Machine-learning estimates, not calculations

* CuAu3(100)/CsBr(100): surrogate r²SCAN+rVV10 (remark: this method failed a lab check: work of separation) work of separation 0.58 J/m²
* NbAs(103)/MgTa2O6(100): surrogate r²SCAN+rVV10 (remark: this method failed a lab check: work of separation) work of separation 0.51 J/m²
* Pm-3m ThTe(110) on P-4m2 Si3Ge(112) [diamond structure (110)]: surrogate r²SCAN+rVV10 (remark: this method failed a lab check: work of separation) work of separation 2.17 J/m²
* TaMoN(001)/MgCl2(0001): surrogate r²SCAN+rVV10 (remark: this method failed a lab check: work of separation) work of separation 0.43 J/m²